Neural-network predictions (not simulated directly).

ML-r²SCAN predicts that Al2Si6NF [Cc] has a shear elastic modulus of 56 GPa.

ML-r2SCAN+rVV10 predicts that the (0001) surface of cesium gadolinium oxide CsGdO2 [P63/mmc, no. 194] has a γ_surf of 0.58 J m⁻².

ML-r²SCAN gives Y8MnFe4Sc2GaO24 [Cc, no. 9] an estimated E_g of 0.85 eV.

ML-r2SCAN+rVV10 predicts that Sn(100) on a GeO2(101) (rutile structure) substrate (remark: this method failed a lab check) has an interface separation energy of 0.96 J m⁻².